Neither calculated nor measured, every value below is a machine-learned model's estimate of what the named method would find. Some random noise has been added.

The entry for a vacancy with one B and one Al on neighbouring lattice sites in germanium records the ML-HSE06 full dissociation energy (cost of separating the cluster into a vacancy and individual dopants, all neutral) as 1.13 eV.
ML-HSE06 predicts the binding energy for substitutional Au paired with the Ni interstitial at nearest-neighbour distance in Si (remark: all defects neutral) to be 1.27 eV.
What does ML-HSE06 give for the overall cluster binding energy (all species neutral, positive when more stable than the fully separated parts) of the dopant-decorated vacancy Se3SbV in germanium? 8.3 eV.
The ML-HSE06 result for the defect-pair binding energy of Sn substituting for Si directly beside the O interstitial in silicon (remark: all defects neutral) is 0.4 eV.
For a single Ba atom replacing Ge and a single Cl interstitial in adjacent positions in the Ge (Fd-3m) lattice (remark: all defects neutral), the pairwise binding energy expected from ML-HSE06 is 1.9 eV.
At the ML-HSE06 level, the binding energy for a single Ta atom replacing Ge and a single Sc interstitial in adjacent positions in the SiGe, ordered as zinc blende (the real alloy is random) lattice (remark: all defects neutral) is about 2.0 eV.
Property: total association energy (energy released when the vacancy and all dopants come together, all species neutral); system: the CBe2V complex in Ge (Fd-3m); ML-HSE06 value: about 1.2 eV.
ML-HSE06 | a vacancy decorated with two Zn and two Si on adjacent substitutional sites in Ge | total association energy (energy released when the vacancy and all dopants come together, all species neutral) | about 1.5 eV
For a pair of adjacent defects in SiGe, ordered as zinc blende (the real alloy is random) comprising the Sn_Ge substitutional defect and Mg on the Si sublattice, the pair binding energy (energy of the isolated neutral defects minus that of the neutral pair) expected from ML-HSE06 is about 0.1 eV.
ML-HSE06 puts the interstitial-to-cluster binding energy for one Cu atom in an interstitial position bound to a complex of one vacancy and two B on adjoining lattice sites in germanium (remark: all defects neutral) at 3.3 eV.
For the full dissociation energy (cost of separating the cluster into a vacancy and individual dopants, all neutral) for a monovacancy with two Se and one C substituted in its first shell in germanium, the ML-HSE06 value is 4.9 eV.
Turning to germanium containing Nb at an interstitial site attached to a vacancy decorated with three Mg on adjacent substitutional sites, the ML-HSE06 neutral-interstitial binding energy amounts to 2.4 eV.
Method: ML-HSE06; property: interstitial detachment energy (cost of moving the added interstitial far from the cluster, all species neutral); structure: one Au atom in an interstitial position held at the vacancy-centred Sn2V cluster in silicon; value: 4.3 eV.
